Surrogate-model predictions

Ni3Si (110)/K2PtS2 (011)
functional: ML-predicted r²SCAN+rVV10
remark: this method failed a lab check: work of separation
W_sep: 1.57 J/m²

CdAs2 (110)/CuBSe2 (110)
functional: ML-predicted r²SCAN+rVV10
W_sep: 0.52 J/m²

Ti5Al2C3 (0001)/YRh2 (100)
functional: ML-predicted r²SCAN+rVV10
W_sep: 4.03 J/m²

Pd (111)/Ti2O (01-11)
functional: ML-predicted r²SCAN+rVV10
W_sep: 4.62 J/m²

Al (110)/FeNi3 (110)
functional: ML-predicted r²SCAN+rVV10
W_sep: 4.42 J/m²

Pnma Ni2Si(100) on Fm-3m LiCl(100)
functional: ML-predicted r²SCAN+rVV10
remark: this method failed a lab check: work of separation
W_sep: 0.88 J/m²

Tm (0001)/ThGe (100)
functional: ML-predicted r²SCAN+rVV10
W_sep: 2.39 J/m²

I4/mmm MoSi2(101) on P4/mbm Hf3Ge2(110)
functional: ML-predicted r²SCAN+rVV10
W_sep: 3.64 J/m²